Learned estimates of DFT results for known or invented materials (not simulated directly)

With ML-r2SCAN+rVV10, we obtain for a CoAl(110)/molybdenum disilicide-type WSi2(001) stack an interface distance d_int of 1.84 Å. Calculations on a NiAl(110)/Sn-terminated orthorhombic perovskite-type SrSnO3(010) stack with ML-r2SCAN+rVV10 yield an interface distance d_int of 1.73 Å. With ML-r2SCAN+rVV10, we obtain for an Os(0001)/thortveitite-type Y2Si2O7(110) stack an interface distance d_int of 2.18 Å. Calculations on an In(101)/M′-fergusonite-type YTaO4(−111) stack with ML-r2SCAN+rVV10 yield an interface distance d_int of 2.42 Å. With ML-r2SCAN+rVV10, we obtain for Au(111) on KBr(110) (rock salt structure) an interface distance d_int of 2.95 Å. Calculations on a Ga(010)/Ta-terminated CuAl2-type Ta2B(001) stack with ML-r2SCAN+rVV10 yield an interface distance d_int of 2.10 Å. Calculations on a K(110)/C49-type ZrSi2(001) stack with ML-r2SCAN+rVV10 yield an interface distance d_int of 2.53 Å. Calculations on Rh(111) on SnO(001) (litharge structure) with ML-r2SCAN+rVV10 yield an interface distance d_int of 2.19 Å.